Crystal, Symmetry, System, Method, Remark, Result
triclinic NiZrS₅, "P1̄, triclinic", -, ML-r2SCAN+rVV10, -, estimated bandgap energy 0.42 eV
Zr2AuBe2, P4/mbm, -, ML-r²SCAN, -, plasma energy 3.35 eV
Nb(110) on Pb-ended PbTiO3(100) (tetragonal perovskite structure), -, -, ML-r2SCAN+rVV10, this method failed a lab check, work of separation W_sep 1.35 J/m^2
tetragonal ZrCuGaAl, "I4mm, tetragonal", -, "ML-PBEsol, from the Fermi surface", -, directionally averaged Drude plasma energy 4.59 eV
orthorhombic PbMg₆Se₈, "Amm2, orthorhombic", -, ML-r²SCAN, -, formation energy from the elements -1.21 eV/atom
cubic Co₁₀GaB₃, "Fm3̄m, cubic", "point defect v_Ga[0], Ga-rich", ML-r²SCAN, -, formation energy E_f 1.99 eV
interface between CuZn(110) and TiSi₂(111) (C49 structure), -, -, ML-r2SCAN+rVV10, this method failed a lab check, work of separation W_sep 2.24 J/m^2
La(001) on VB(101) (CrB structure), -, -, ML-r2SCAN+rVV10, this method failed a lab check, work of separation W_sep 2.95 J/m^2
tetragonal NbAcO₄, "P4̄2₁c, tetragonal", -, ML-r2SCAN+U and HSE06, -, ε(0) 20.8
"Sr₀.₅Pb₀.₅Zr₀.₇₅Sn₀.₂₅O₃/BaₓCa₁₋ₓTiO₃ (x = 0.5) interface, strained to BaSnO₃ (001)", -, -, an ML model of a dielectric-dependent hybrid + SOC, this method failed a lab check, band offset VBM(first layer) − VBM(second layer) 0.35 eV
trigonal SiGe₁₂Te₁₆Pd₃, "P321, trigonal", -, ML-r2SCAN+rVV10, -, estimated bandgap energy 0.00 eV
crystalline W₃MoN₄/HfSiO₄ interface, -, -, ML-r²SCAN, a learned potential made the glass; this method failed a lab check, effective work function (EWF) 5.17 eV
tetragonal La₂Hf₂O₅S₂, "I4/mmm, tetragonal", -, ML-DD-RSH-CAM, -, estimated bandgap energy 4.26 eV
orthorhombic Rb₃RaPaSe₇, "Cmmm, orthorhombic", -, ML-r2SCAN+rVV10, -, effective mass (holes) 1.23 m_0
orthorhombic CaSnO₃, "Pnma, orthorhombic", (001) facet, ML-r²SCAN, -, meta-GGA (r2SCAN) adsorption energy for *F 0.09 eV
NaCl(100) deposited on Si(111), -, -, ML-r2SCAN+rVV10 with HSE06 band edges, -, band offset VBM(film) − VBM(substrate) -4.07 eV
"CoB(210)/Sr₃Sn₂O₇(100), lattice match 2", -, -, ML-r2SCAN+rVV10 with HSE06 band edges, this method failed a lab check, n-type Schottky barrier height 0.70 eV
trigonal ordered CsBa₀.₂₅Sr₀.₇₅BO₃, "P3, trigonal", -, ML-r²SCAN, -, estimated bandgap energy 3.81 eV
rhombohedral Pd₂Cu₃Sb₁₄, "R3̄m, rhombohedral", (101̄4) facet, ML-r²SCAN, -, vacuum work function 4.54 eV
amorphous In61Pb20Sn15Si4 oxide, -, -, ML-r2SCAN+rVV10, a learned potential made the glass, Young's modulus of elasticity 80 GPa
β-Al0.75In0.25GaO3/β-Al0.75In0.5Ga0.75O3 on β-AlGaO3(010), -, -, an ML model of a dielectric-dependent hybrid + SOC, this method failed a lab check, band offset CBM(second layer) − CBM(first layer) -0.64 eV
monoclinic RbAg₃Zn₂Cl₈, "P2₁/m, monoclinic", -, ML-HSE06, -, estimated bandgap energy 3.94 eV
"InAs/In₀.₄₃₇₅Al₀.₃₇₅Ga₀.₁₈₇₅Sb interface, strained to In₀.₆₂₅Al₀.₃₇₅Sb (001)", -, -, ML-HSE06 + SOC, this method failed a lab check, band offset CBM(second layer) − CBM(first layer) 1.08 eV
Ti₀.₇Hf₀.₃O₀.₈N₀.₈ glass, -, -, ML-r2SCAN+rVV10, a learned potential made the glass, formation energy E_f -2.48 eV/atom
monoclinic BaHf₂O₅, "C2/m, monoclinic", point defect Nb_Hf, ML-r2SCAN with HSE06 band edges, further charges may be stable, (0/+1) thermodynamic transition level above the valence band edge 3.66 eV
tetragonal ZrNi₂B₂, "I4/mmm, tetragonal", (001) facet, ML-RPBE, -, RPBE adsorption energy of S -2.96 eV
trigonal Ru₁₅InH₂₄, "P3m1, trigonal", -, ML-r²SCAN, -, formation energy from the elements 0.01 eV/atom
Si₀.₆₂Mg₀.₃₈O₁.₁₇₈N₀.₂₉₅ glass, -, -, ML-r²SCAN, a learned potential made the glass, energy of formation -2.51 eV/atom
TlTaS3, Pnma, -, ML-r2SCAN+rVV10, -, "isotope-pure κph at T = 300 K, averaged over directions (BTE, r2SCAN) 1.17 W/m-K"
amorphous Si16Ga8Se54Te22, -, -, ML-r2SCAN+D3, a learned potential made the glass, energy of formation -0.26 eV/atom
Ag(111) on Sc2O3(110) (bixbyite structure), -, -, ML-r2SCAN+rVV10 with HSE06 band edges, -, n-type Schottky barrier height 2.60 eV
P-1 HfZrO4(101) [baddeleyite (-101)] on P-4m2 AlGaAs2(100) [zincblende (110)], -, -, ML-r2SCAN+rVV10, this method failed a lab check, work of separation W_sep 1.24 J/m^2